monoclinic O₅Ti₂Y in Cc
functional: ML-r2SCAN+U and HSE06
longitudinal d_max: 6 pC/N

orthorhombic C₃SnSr₂ in Pbam
functional: ML-r2SCAN+rVV10
intensity reflection coefficient at 450 nm: 28 %

LaGa11 in I41/amd
functional: ML-r²SCAN
interband ε2 at 0.75 eV: 146

rhombohedral Cu₃GaIn₂Sn₆ in R3m
functional: ML-r²SCAN
crystal binding energy relative to isolated atoms: 3.2 eV per atom